A fitted model's guesses for known or invented materials (not calculations).

When monoclinic Ge(HSiO4)2·H2O in P21/c, #14 is calculated with ML-r2SCAN+rVV10, the hole effective mass mh* is 10.1 m0.
When tetragonal Mn2Au4Al in I4/mmm, #139 is calculated with ML-r2SCAN meta-GGA, the shear modulus G is 33.8 GPa.
We ran ML-r2SCAN meta-GGA on the (111) orthorhombic Li5PSe4F2 surface in Amm2, #38 and found that its γ_surf is 0.27 J m⁻².
We ran an ML model of the study of adsorption in HSE06 (starting from r2SCAN's structures) on the (010) orthorhombic K4Te3 surface in Pnnm, #58 and found that its E_ads of H2O (HSE06) is -0.53 eV.
When amorphous Si37Ga26Te37 is calculated with ML-r2SCAN+rVV10 (remark: a learned potential made the glass), the volumetric mass density is 4.55 g cm⁻³.
When largely disordered HfSc on top of a-Al2O3 is calculated with ML-r2SCAN meta-GGA (remark: a learned potential made the glass), the unrelaxed work of adhesion is 4.66 J m⁻².
When Pt(111) on a LiTaO3(10−10) (lithium niobate type) substrate is calculated with ML-r2SCAN+rVV10 with HSE06 band edges, the n-type Schottky barrier height is 2.26 eV.
When P-4m2 Si3Ge(210) [diamond structure (310)] on I-42d CuInS2(101) is calculated with ML-r2SCAN+rVV10 with HSE06 band edges, the band offset VBM(Si3Ge) − VBM(CuInS2) is 0.63 eV.
We ran ML-r2SCAN+rVV10 on the (10-11) trigonal Tl6TeS2 surface in P31m, #157 and found that its γ_surf is 0.30 J m⁻².
We ran ML-GGA-PBEsol on trigonal MoNiP2 in P-3m1, #164 and found that its predicted VBM–CBM gap is 0.00 eV.
When K3Cu3Sb4Pt3S2 in P-43m is calculated with ML-r2SCAN+rVV10, the ΔHf is -0.46 eV/atom.
We ran ML-r2SCAN meta-GGA on monoclinic K2ZnCl2F2 in C2/m, #12 and found that its conduction-band effective mass is 0.51 m0.